According to ML-r²SCAN, orthorhombic CeWB$_{4}$ in Pbam, no. 55 has a vibrational contribution to the free energy at 1000 K of -155 meV/atom.

According to ML-r²SCAN, monoclinic U$_{2}$Ti$_{3}$Co$_{6}$Ge$_{4}$Au$_{6}$ in Cm, no. 8 has a lowest-energy plasmon of 14.8 eV.